Estimates, from a fitted model

Columns: ML-estimated band-gap energy [electronvolts]; ML-estimated CTE [10⁻⁶ K⁻¹]; ML-estimated total thermal conductivity [W/(cm K)]; ML-estimated dielectric constant; ML-estimated modulus of compression [gigapascals]
BPS3.88Se0.12 | 3.03 17 0.0476 5.9 14.9
HfMgCd3Ge3N8 | 2.55 4.3 0.054 11.8 145
Y4S2.76Mo0.24O4 | 2.47 10 0.0351 16.7 111
HfCuGeS2O11 | 3.41 7.8 0.0289 8.2 63
Sr(YSe2)2 | 2.38 13 0.0178 13.8 57
orthorhombic BaHg0.7Cd0.3S2 [Pmc21] | 2.15 13 0.00501 15.9 43.3
SrLi4(InSe3)2 | 2.44 15 0.0125 10.3 34.7
YAg3S3 | 1.80 14 0.0056 14.7 62
NaH4C0.9Ge2.1N3O4 | 4.63 17 0.0186 6.1 35.9
Bi2Te0.65S2.35 | 0.41 15 0.0081 94 38.7
KBiTe2 | 0.58 23 0.0078 34.0 28.4
Li2SMoO6 | 4.06 22 0.0204 7.0 29.8
Na2SrSnO4 | 3.97 15 0.0384 10.7 87
Cs4Se2HgCl13 | 2.71 40 0.00452 7.3 14.8
Zn0.99Ga0.11Sb0.01Te0.89 | 1.84 9 0.0354 10.9 47.3
CuGaTe0.3S1.7 | 2.13 9 0.0299 9.9 81